Surrogate-model predictions

[estimated HSE06] zinc-blende SiGe, silver replacing a silicon atom next to a N_i interstitial, an ordered alloy: pair binding energy for a Fermi level at the valence band's top = 0.57 eV
[estimated r2SCAN] silicon, substitutional Mn on the Si sublattice diffusing with a Si vacancy, q = 0: migration barrier = 1.33 eV
[surrogate r2SCAN] Si3N4 [P63/m], carbon migration by the interstitial mechanism, β-phase, charge -2: migration barrier = 1.05 eV
[ML-predicted HSE06] InGaZnO4 [P2/m], Fe occupying one Zn site immediately neighbouring P at a site normally held by In, an ordered alloy (remark: shallow levels aren't counted): transition level for +2/0 relative to the VBM = 2.8 eV
[ML-estimated r2SCAN] SiC [F-43m], substitutional Fe on the Si sublattice diffusing with a Si vacancy [+3], 3C: migration barrier = 5.72 eV
[estimated HSE06] cubic Y2O3 [Ia-3], Be on the Y sublattice with one Hf atom in place of a host Y atom as its nearest neighbour: defect-pair binding energy for Be_Y(-1) + Hf_Y(+1) → Be_Y–Hf_Y(0) = 0.5 eV
[surrogate HSE06] anatase TiO2, nearest-neighbour configuration of interstitial O and a single B atom replacing Ti (remark: shallow levels aren't counted): location of ε(+2/+1) above the valence band edge = 0.86 eV
[ML-HSE06 hybrid DFT] monoclinic HfO₂ [P2₁/c], Al substituting for Hf neighboring an interstitial vanadium atom: pair binding energy for Al(Hf) (q = -1) + vanadiumᵢ (q = 0) ⇌ (Al(Hf)–vanadiumᵢ) (q = -1) (positive = bound) = 0.66 eV
[ML-HSE06] Al2O3 [C2/m], +1 state of mobile interstitial Cr, θ-phase: hopping barrier for long-range diffusion = 0.39 eV
[surrogate HSE06] hexagonal La2O3, Na on the La sublattice adjacent to the P-on-O substitution: binding energy (positive if they attract) (between neutral defects) = 4.19 eV
[ML-predicted HSE06] ZnTe, -2 state of the Hf_Zn–V_Zn complex, zinc-blende: rate-limiting migration barrier = 1.54 eV
[ML-predicted HSE06] α-GaN, O_N-Li_i complex (remark: shallow levels aren't counted): E(+2/0) − E_VBM = 3.09 eV